Estimates, from a fitted model

For each compound: ML-estimated volume per atom [Å³ per atom]; ML-estimated thermal conductivity [W m⁻¹ K⁻¹]
PtH₄Be₅S₂N₃ is 10.21 5.6
SrCsVO4 (Pnma) is 17.98 1.51
Ag₄Zr₀.₁₂P₁.₈₈S₇ is 21.2 0.380
TlAlS₂ is 24.1 1.05
HfV₂H₆O₁₀ is 10.94 1.95
CaCu₂Sb₂ is 21.4 23.7
NaHg₇H₃N₂O₆ is 15.97 1.15
K₂Yb₂B₂WO₁₀ is 12.80 2.69